Task: estimate the ML-DFT (r2SCAN) result for RaZnAm₂S₅ in I4/mcm.
Answer: interband ε2 (2 eV) 1.30

Task: estimate the ML-r²SCAN+U shifted to the HSE06 gap result for Sc2Bi2Mn4O11 in Cmmm.
Answer: onset of direct absorption at 10 per μm 2.72 eV

Q: What does ML-r²SCAN+rVV10 give for ScAg₆IrF₁₂ in P6₃/m?
A: The magnetisation is 0.022 T.

Task: estimate the ML-r²SCAN+rVV10 result for ordered Mg₀.₅Zn₀.₅S₀.₅Se₀.₅ in R3m (at 300 K).
Answer: lattice thermal conductivity 17.2 W/(m K)

Task: estimate the ML-r²SCAN+SOC result for C₁₄H₁₅O₂₂S₄Er₃ in P2₁/c.
Answer: valence spin splitting coefficient α 0.0000 eV Å

Q: What does ML-r²SCAN+U give for Mn₃Ti₂Sn(PO₄)₆ in P1?
A: The hydrostatic bulk modulus is 129 GPa.

Q: What does ML-DFT (r2SCAN) give for La₂Ni₂Ag in Pmn2₁?
A: The width of hyperbolic range is 0.000 eV.

Task: estimate the ML-r²SCAN+rVV10 result for cubic ZnS(100) on a tetragonal InGaAs₂(001) [zincblende (100)] substrate.
Answer: shortest distance across 2.38 Å

Task: estimate the ML-DFT (r2SCAN) result for LaPd₂Ga₂Sn in P3̄m1.
Answer: reflectance (650 nm) 60.7 %

Task: estimate the ML-r²SCAN+SOC result for K₂LiGaBr₆ in P3̄m1.
Answer: valence spin splitting coefficient α 0.0000 eV Å

Task: estimate the ML-hybrid DFT (HSE06) result for FrKY₄H₂O₆ in P2₁.
Answer: reflectance below the gap 0.092

Q: What does ML-DFT (r2SCAN) give for a neutral Sr vacancy in Sr4GeO6 in R-3c (Sr-rich)?
A: The unrelaxed formation energy is 8.9 eV.